These calculated values have been blurred a little, so none is exact

When Ge migration by the interstitial mechanism in SiO2 (P3221) (α-quartz, charge +2) is calculated with approximate HSE06 hybrid DFT, the migration energy along [0 0 1] is 0 eV. We ran approximate HSE06 hybrid DFT on B on Ga's site next to Cd on Ga's site in wurtzite GaN (P63mc) and found that its binding energy (energy cost of separating the pair) for (B_{Ga}-Cd_{Ga})^1- from B_{Ga}^0 + Cd_{Ga}^1- is 0.55 eV. We ran approximate HSE06 hybrid DFT on the complex formed by a Ti-on-Hf substitution and a C-on-O substitution in o-HfO2 (Pca2_1, orthorhombic) (remark: the host may rearrange around C_O–Ti_Hf(+6); C_O–Ti_Hf(+6) may not be converged; the host may rearrange around C_O–Ti_Hf(+4)) and found that its (4+/6+) charge transition level above the VBM is 2.43 eV. When the complex formed by a Ti-on-Al substitution and a Be-on-Al substitution in wurtzite AlN is calculated with approximate HSE06 hybrid DFT, the binding energy (energy cost of separating the pair) for (Be_{Al}-Ti_{Al})^0 from Be_{Al}^1- + Ti_{Al}^1+ is 0.93 eV. When W migration by the interstitial mechanism in Ga2O3 (C2/m) (β-phase, charge +6) is calculated with approximate r2SCAN meta-GGA (remark: r2SCAN's barrier changed by +0.30 eV from the smaller supercell to the larger, so it may not be converged in the cell's size; The r2SCAN search in 90 sites also met a path whose top is at only about 1.7 eV), the migration energy along [0 1 0] is 2.25 eV. We ran approximate HSE06 hybrid DFT on the complex formed by a Ge-on-Al substitution and a Ca-on-Al substitution in corundum (Al2O3) and found that its binding energy (energy cost of separating the pair) for neutral pair from neutral constituents is 5.48 eV. We ran approximate r2SCAN meta-GGA on Pd migration by the interstitial mechanism in Y2O3 (Ia-3) (bixbyite, charge +2, unpaired electrons: 2) (remark: If the spin changes on the way, to 0 unpaired electrons, the barrier in r2SCAN could be as low as 1.27 eV; If the spin changes on the way, to 0 unpaired electrons, the barrier in HSE06 could be as low as 1.28 eV) and found that its E_m (3D) is 1.83 eV. When the complex formed by a Mg vacancy and a B-on-Mg substitution in rocksalt MgO is calculated with approximate HSE06 hybrid DFT, the binding energy (energy cost of separating the pair) for neutral pair from neutral constituents is 6.16 eV. When C-vacancy-assisted migration of C-site N in 4H-SiC (P6_3mc, hexagonal) (q=-1) is calculated with approximate r2SCAN meta-GGA, the migration barrier within the (0 0 1) plane is 3.96 eV. We ran approximate HSE06 hybrid DFT on N on O's site next to interstitial H in HfSiO4 (I41/amd) (remark: N_O–H_i(-2) is lower with its parts further apart) and found that its (2−/0) charge transition level above the VBM is 6.2 eV. We ran approximate HSE06 hybrid DFT on the complex formed by a H interstitial and a B vacancy in c-BN (remark: v_B(-3) may not be converged) and found that its binding energy (energy cost of separating the pair) for (V_{B}-H_{i})^2- from V_{B}^3- + H_{i}^1+ is 7.33 eV. We ran approximate HSE06 hybrid DFT on Y on La's site next to Zr on La's site in hexagonal La2O3 (P-3m1) (remark: a level of Zr_La(0) may be missing) and found that its binding energy (energy cost of separating the pair) for neutral pair from neutral constituents is -0.14 eV. We ran approximate HSE06 hybrid DFT on the complex formed by a H interstitial and an O vacancy in HfZrO4 (Pc, monoclinic) (long-range-ordered alloy) and found that its binding energy (energy cost of separating the pair) for Fermi level at the host's own trapped hole's level is 0.12 eV. When the complex formed by a Ge-on-Zr substitution and a Cl-on-O substitution in baddeleyite (ZrO2) is calculated with approximate HSE06 hybrid DFT, the binding energy (energy cost of separating the pair) for neutral pair from neutral constituents is 1.83 eV. We ran approximate HSE06 hybrid DFT on the complex formed by a substitutional Sn atom and a substitutional Al atom in C (Fd-3m, cubic) and found that its binding energy (energy cost of separating the pair) for (Al_{C}-Sn_{C})^1- from Al_{C}^1- + Sn_{C}^0 is -2.18 eV. We ran approximate HSE06 hybrid DFT on the complex formed by a substitutional P atom and a substitutional B atom in diamond cubic Si (Fd-3m, cubic) and found that its binding energy (energy cost of separating the pair) for (B_{Si}-P_{Si})^0 from B_{Si}^1- + P_{Si}^1+ is 0.02 eV. We ran approximate HSE06 hybrid DFT on the complex formed by a C-on-Si substitution and an Al-on-Si substitution in beta-Si3N4 and found that its binding energy (energy cost of separating the pair) for neutral pair from neutral constituents is 0.96 eV. We ran approximate HSE06 hybrid DFT on the complex formed by a N-on-O substitution and a F-on-O substitution in ZrSiO4 (I4_1/amd, tetragonal) (remark: the host may rearrange around F_O–N_O(-2); the host may rearrange around F_O(-1)) and found that its binding energy (energy cost of separating the pair) for (F_{O}-N_{O})^2- from F_{O}^1- + N_{O}^1- is 0.03 eV. We ran approximate HSE06 hybrid DFT on the complex formed by an In vacancy and a W-on-In substitution in cubic In2O3 and found that its binding energy (energy cost of separating the pair) for Fermi level in the middle of the gap is 1.71 eV. When the complex formed by an O vacancy and a P-on-Ge substitution in quartz-type GeO2 is calculated with approximate HSE06 hybrid DFT (remark: P_Ge–v_O(+3) has rearranged away from the named sites; P_Ge–v_O(+3) may not be converged), the (1+/3+) charge transition level above the VBM is 2.53 eV. When a zinc–selenium divacancy in zincblende ZnSe is calculated with approximate HSE06 hybrid DFT, the binding energy (energy cost of separating the pair) for (V_{Se}-V_{Zn})^1+ from V_{Se}^2+ + V_{Zn}^1- is 1.61 eV. We ran approximate HSE06 hybrid DFT on the complex formed by a W-on-In substitution and a Ga antisite on the Zn site in InGaZnO4 (P2/m, monoclinic) (long-range-ordered alloy) (remark: Ga_Zn–W_In(+4) may not be converged; W_In(+3) may not be converged) and found that its binding energy (energy cost of separating the pair) for (Ga_{Zn}-W_{In})^4+ from Ga_{Zn}^1+ + W_{In}^3+ is -0.79 eV.